formula; symmetry; case; functional; remark; result
CsCo2Se3; No. 1; -; ML-r2SCAN+rVV10; -; formation energy from the elements -0.6 eV/atom
LiGeBO4; No. 82; O vacancy; ML-r2SCAN with HSE06 band edges; further charges may be stable; (1+/0) donor level above the valence band 2.8 eV
NaLu(CO3)2; C2/c; -; ML-r2SCANh; without LO-TO splitting; highest Γ-point phonon frequency 1562 cm^-1
Na2Tb2PtO6; No. 5; -; ML-r2SCAN meta-GGA; -; formation energy from the elements -2.5 eV/atom
tetragonal Sr3Ti2O7(001) on a B3 beryllium telluride (100) substrate; -; -; ML-r2SCAN+rVV10 with HSE06 band edges; -; valence band offset (Sr3Ti2O7 relative to BeTe) -2.9 eV
CsZr3In3Co3Cu6; No. 189; (20-21) slab; ML-r2SCAN+rVV10; -; E_vac − EF 3.6 eV
Sc12Bi8As5S15; P3m1; (01-13) surface; ML-r2SCAN+rVV10; -; E_vac − EF 4.3 eV
Pd5IrSe8; P2; (100) surface; an ML model of the study of adsorption in HSE06 (starting from r2SCAN's structures); -; E_ads of OH (HSE06) 0.9 eV
Ta2Al2Zn2Co3Ni3; P2/m; -; ML-r2SCAN meta-GGA; -; shear modulus G 85 GPa
palladium monosilicide/6H-SiC(000-1); -; -; ML-r2SCAN meta-GGA; -; interfacial energy 1.6 J/m²
Na2NiGeO4; P21/c; (001) surface, from the bulk band edges; ML-r2SCAN meta-GGA; -; E_vac − E_VBM 4.1 eV
Na2GeTeS2; No. 36; -; ML-HSE06+D3; -; estimated energy band gap 2.6 eV
Co3Al2Si3; No. 2; Al–Si antisite pair, charge: 0; ML-r2SCAN meta-GGA; -; antisite pair formation energy (nearby sites) 0.0 eV
R3c BiFeO3(11-20) on Fm-3m PbS(100); -; -; ML-r2SCAN+rVV10; this method failed a lab check; interface separation energy 0.8 J/m²
WTe2O7; Pmn21; -; ML-r2SCAN+rVV10; -; static εr 18
chalcopyrite CdSiSb2; -; (1 1 2) slab; ML-r2SCAN meta-GGA; -; surface energy 0.5 J/m²
cubic lanthanum phosphide (100) on a tetragonal copper tungsten sulfide (001) substrate; -; -; ML-r2SCAN+rVV10 with HSE06 band edges; -; valence band offset (LaP relative to Cu2WS4) 1.9 eV
K7NbAs4; Pmn21; -; ML-HSE06 hybrid DFT; -; estimated energy band gap 1.8 eV
amorphous Al70Si16Ta14 oxide; -; -; ML-r2SCAN meta-GGA; a learned potential made the glass; estimated bandgap with tail states 4.0 eV
CaTaPd6; P4/mmm; -; ML-r2SCAN meta-GGA; -; shear modulus G 72 GPa
MgS0.3125Se0.6875/MgSe0.8125Te0.1875 (substrate: InP(001)); -; -; ML-HSE06 + spin-orbit coupling; this method failed a lab check; conduction band offset (MgSe0.8125Te0.1875 relative to MgS0.3125Se0.6875) 0.0 eV
sodium niobate/KTa0.5Nb0.5O3 (substrate: KSbO3(001)); -; -; an ML model of a dielectric-dependent hybrid + spin-orbit coupling; this method failed a lab check; conduction band offset (KTa0.5Nb0.5O3 relative to NaNbO3) 0.0 eV
ruthenium aluminide (110) on wolframite-type magnesium tungstate (−111); -; -; ML-r2SCAN+rVV10 with HSE06 band edges; -; n-type Schottky barrier 0.9 eV
V5Si4; No. 62; (3 0 1) slab; ML-r2SCAN meta-GGA; -; surface energy 2.1 J/m²